Learned estimates of DFT results for real and hypothetical materials:

1. CsAuH4 (C2/c), neutral Cs vacancy, Cs-rich: ML-r2SCAN formation enthalpy 3.86 eV
2. triclinic Ag₇O₁₆Si₄ (P-1, no. 2): ML-r²SCAN+U bulk modulus 72 GPa
3. cubic BBi₂Sc₆ (Fm-3m, no. 225), (111)-oriented surface: ML-r2SCAN γ_surf 0.89 J/m2
4. orthorhombic ZnVF₅·2H₂O (Imma, no. 74): ML-r²SCAN+U and HSE06 ε(0) 6.38